Surrogate-model predictions

{"formula": "TaC(100)/Ta2Te3(20-1) interface", "xc": "surrogate r2SCAN+rVV10", "work of separation [J/m²]": 0.87}
{"formula": "TbZn(110)/Sc2S3(001) interface", "xc": "surrogate r2SCAN+rVV10", "remark": "this method failed a lab check: work of separation", "work of separation [J/m²]": 1.84}
{"formula": "Mg(0001)/cubic PbTiO3(110) interface", "xc": "surrogate r2SCAN+rVV10", "remark": "this method failed a lab check: work of separation", "work of separation [J/m²]": 1.9}
{"formula": "CdTe(110)/Sc2Te3(001) interface", "xc": "surrogate r2SCAN+rVV10", "work of separation [J/m²]": 0.36}
{"formula": "P4/nmm LaCuOS(001) on Pnnm In4Se3(100)", "xc": "surrogate r2SCAN+rVV10", "work of separation [J/m²]": 1.15}
{"formula": "Fd-3m LaNi2(111) on R-3c Ga2O3(0001)", "xc": "surrogate r2SCAN+rVV10", "remark": "this method failed a lab check: work of separation", "work of separation [J/m²]": 3.21}
{"formula": "ThN(100)/AgI(110) interface", "xc": "surrogate r2SCAN+rVV10", "remark": "this method failed a lab check: work of separation", "work of separation [J/m²]": 1.12}
{"formula": "P42/mnm TiO2(110) on F-43m CdS(110)", "xc": "surrogate r2SCAN+rVV10", "work of separation [J/m²]": 0.35}
{"formula": "P63/mmc La(0001) on R-3m RbSmO2(0001)", "xc": "surrogate r2SCAN+rVV10", "remark": "this method failed a lab check: work of separation", "work of separation [J/m²]": 0.28}
{"formula": "Fd-3m LiGa(110) on Fd-3m LaNi2(110)", "xc": "surrogate r2SCAN+rVV10", "work of separation [J/m²]": 2.18}
{"formula": "CuBS2(110)/Rb2CaH4(001) interface", "xc": "surrogate r2SCAN+rVV10", "work of separation [J/m²]": 0.37}
{"formula": "MgAu(100)/YGa2(10-11) interface", "xc": "surrogate r2SCAN+rVV10", "work of separation [J/m²]": 2.16}
{"formula": "LiF(100)/BeTe(100) interface", "xc": "surrogate r2SCAN+rVV10", "work of separation [J/m²]": 0.73}
{"formula": "Sr(111) on ScN(001)", "xc": "surrogate r2SCAN+rVV10", "remark": "this method failed its lab check", "work of separation [J/m²]": 0.68}
{"formula": "Pm-3m Ni3Ge(110) on Fddd TiSi2(111)", "xc": "surrogate r2SCAN+rVV10", "work of separation [J/m²]": 4.14}
{"formula": "Cmcm Ta3N5(110) on R-3c Ga2O3(01-12)", "xc": "surrogate r2SCAN+rVV10", "work of separation [J/m²]": 1.74}